{"compound": "Mo alloyed with I (T = 750 K)", "method": "ML-DFT-r2SCAN", "free energy of segregation to grain boundaries [eV]": -1.71}
{"compound": "monoclinic Fe2Ba3O8", "space_group": "C2/m", "method": "ML-r2SCAN+U", "predicted band gap [eV]": 0.33}
{"compound": "orthorhombic Cu3La", "space_group": "Pmma", "system": "(001) surface", "method": "ML-DFT-r2SCAN", "work function [eV]": 2.94}
{"compound": "rhombohedral Ag17Mg2", "space_group": "R-3m", "method": "ML-DFT-r2SCAN", "plasma frequency [eV]": 7.23}
{"compound": "a-GaGeTe (atomic ratio Ga:Ge:Te = 21:29:50)", "method": "ML-r2SCAN+rVV10", "remark": "a learned potential made the glass", "formation energy [eV/atom]": -0.09}
{"compound": "SrCd2Se3", "space_group": "Cc", "method": "ML-DD-RSH-CAM with spin-orbit coupling", "predicted band gap [eV]": 2.66}
{"compound": "AlN(11-20) (P63mc) on CaSc2O4(101) (Pnma)", "method": "ML-r2SCAN+rVV10", "remark": "this method failed a lab check", "work of separation [J/m²]": 1.82}
{"compound": "monoclinic ZrRb2Te5", "space_group": "P2", "system": "(201) surface, from the bulk band edges", "method": "ML-DFT-HSE06", "ionization energy [eV]": 4.45}
{"compound": "Sc2Ir3Al", "space_group": "Cmmm", "method": "ML-DFT-r2SCAN", "plasma frequency [eV]": 2.14}
{"compound": "rhombohedral Ge3Pt2S3", "space_group": "R-3", "system": "germanium vacancy", "method": "ML-DFT-HSE06", "remark": "further charges may be stable", "transition level above valence band (0/-1) [eV]": 0.08}
{"compound": "orthorhombic HfPdMo2", "space_group": "Pmm2", "method": "ML-DFT-r2SCAN", "plasma frequency [eV]": 4.80}
{"compound": "monolayer InSe on TaN(100)", "method": "ML-r2SCAN+rVV10", "unrelaxed work of separation [J/m²]": 2.59}
{"compound": "Ag4SiO4(111) (P42/n) on SrCaSi(001) (Pnma)", "method": "ML-r2SCAN+rVV10", "remark": "this method failed a lab check", "work of separation [J/m²]": 2.66}
{"compound": "tetragonal Ca2Ba2Sb2Te", "space_group": "I4/mmm", "method": "ML-DFT-HSE06", "electronic permittivity": 8.3}
{"compound": "triclinic Mo2RuSe4", "space_group": "P-1", "system": "selenium-site nitrogen, optimal growth conditions for forming the defect", "method": "ML-r2SCAN with HSE06 band edges", "remark": "further charges may be stable", "formation energy with Fermi level in mid gap [eV]": 2.13}
{"compound": "KH(110) (Fm-3m) on MnS(100) (Fm-3m)", "method": "ML-r2SCAN+rVV10", "remark": "this method failed a lab check", "work of separation [J/m²]": 0.82}